# Predictions of a model fitted to DFT for known or invented materials (not calculations)

[ML-r²SCAN] a-Al0.57Si0.23Ba0.2O1.121N0.263 (remark: a learned potential made the glass): static relative permittivity = 9.5
[ML-r²SCAN] amorphous C86Hf14 oxide (remark: a learned potential made the glass): static relative permittivity = 5.96
[ML-r²SCAN] amorphous Sb31S69 (remark: a learned potential made the glass): static relative permittivity = 16.6
[ML-r²SCAN] amorphous 71TeO2–29BaO (mol%) (remark: a learned potential made the glass): static relative permittivity = 16.2
[ML-r²SCAN] amorphous 38Nb2O5–34Sc2O3–28Al2O3 (mol%) (remark: a learned potential made the glass): static relative permittivity = 18.5
[ML-r²SCAN] a-Al0.64Si0.29La0.07O1.077N0.378 (remark: a learned potential made the glass): static relative permittivity = 9.6
[ML-r²SCAN] amorphous Nb60Al40 oxide (remark: a learned potential made the glass): static relative permittivity = 15.5
[ML-r²SCAN] a-Si12Ge4Te45S39 (remark: a learned potential made the glass): static relative permittivity = 16.0
[ML-r²SCAN] amorphous Ir44Sc27Zr17Ca12 oxide (remark: a learned potential made the glass): static relative permittivity = 17.9
[ML-r²SCAN] amorphous 37.9Al2O3–62.1HfO2 (mol%) (remark: a learned potential made the glass): static relative permittivity = 13.4
[ML-r²SCAN] a-Sb38S44Se18 (remark: a learned potential made the glass): static relative permittivity = 23.3
[ML-r²SCAN] a-Zr0.58Nb0.42O1.691N0.346 (remark: a learned potential made the glass): static relative permittivity = 26.8
[ML-r²SCAN] a-Zn17Ag12Se71 (remark: a learned potential made the glass): static relative permittivity = 16.1
[ML-r²SCAN] amorphous Ag58Al25Ta17 oxide (remark: a learned potential made the glass): static relative permittivity = 15.1
[ML-r²SCAN] amorphous B53Zr28Y13As6 oxynitride with 62% N (remark: a learned potential made the glass): static relative permittivity = 15.2
[ML-r²SCAN] amorphous 63.5Al2O3–10.4Lu2O3–17.4MgO–8.7HfO2 (mol%) (remark: a learned potential made the glass): static relative permittivity = 9.9
[ML-r²SCAN] amorphous 55.5SiO2–18.1Na2O–11B2O3–15.5ZrO2 (mol%) (remark: a learned potential made the glass): static relative permittivity = 6.42
[ML-r²SCAN] amorphous 67.4SiO2–29GeO2–3.6B2O3 (mol%) (remark: a learned potential made the glass): static relative permittivity = 4.21
[ML-r²SCAN] a-Hf0.59La0.24Al0.17O0.806N0.659 (remark: a learned potential made the glass): static relative permittivity = 22.2
[ML-r²SCAN] a-Te0.84Al0.16O1.493N0.284 (remark: a learned potential made the glass): static relative permittivity = 18.3
[ML-r²SCAN] amorphous Si61Y22La17 oxynitride with 56% N (remark: a learned potential made the glass): static relative permittivity = 14.2
[ML-r²SCAN] a-Mg0.63Al0.37O0.556N0.419 (remark: a learned potential made the glass): static relative permittivity = 10.4
[ML-r²SCAN] amorphous 68.2SiO2–17.6Na2O–14.1MgO (mol%) (remark: a learned potential made the glass): static relative permittivity = 5.80
[ML-r²SCAN] amorphous 81SiO2–16ZnO–3TiO2 (mol%) (remark: a learned potential made the glass): static relative permittivity = 4.75